Estimates, from a fitted model

# ML-estimated heat of formation [eV/atom]; ML-estimated room-temperature thermal conductivity [W m⁻¹ K⁻¹]; ML-estimated melting point [K]
Y<sub>3</sub>InGe<sub>2</sub>Te<sub>8</sub>: -0.92 0.64 1219
Pt<sub>7</sub>C<sub>3</sub> (platinum carbide): 0.18 23 1405
Rh<sub>2</sub>Se<sub>3</sub> (rhodium selenide): -0.46 4.0 1376
NiHCl: -0.55 3.9 591
Cs<sub>3</sub>Tl<sub>2</sub>Au<sub>3</sub>Br<sub>14</sub> (cesium thallium gold bromide): -0.88 0.31 592
Na<sub>2</sub>PdSe<sub>2</sub> (sodium palladium selenide): -0.88 1.5 975
YPbI<sub>5</sub> (yttrium lead iodide): -1.14 0.47 860
PRh<sub>3</sub>: -0.55 16 1676
S<sub>3</sub>Si: -0.63 4.0 667
SiI<sub>2</sub>O<sub>5</sub>: -1.34 3.4 879
HfH8S8: -0.43 1.4 486
InNaF<sub>4</sub> (indium sodium fluoride): -2.87 2.9 1100
SrAl0.07Ni4.93: -0.10 34 1525
intermetallic Dy<sub>5</sub>MgIn<sub>3</sub>: -0.51 5.0 1400
intermetallic TaRu<sub>2</sub>: -0.21 16 2360
intermetallic ScNb<sub>15</sub>FeMo<sub>6</sub>: -0.05 25 2094
Sr(HO)<sub>2</sub>: -2.01 8 1016
ytterbium(II) fluoride: -4.04 2.7 1670
TiP<sub>16</sub> (titanium phosphide): -0.17 5.4 883
NaZnO<sub>2</sub> (sodium zinc oxide): -1.57 5.0 1242
TaTl<sub>3</sub>Br<sub>8</sub> (tantalum thallium bromide): -1.05 0.32 719
intermetallic Zn<sub>2</sub>In<sub>3</sub>: -0.04 73 469
cesium hafnium bromide: -1.98 0.54 1123
Li<sub>2</sub>Te<sub>12</sub>O<sub>25</sub>: -1.21 1.4 931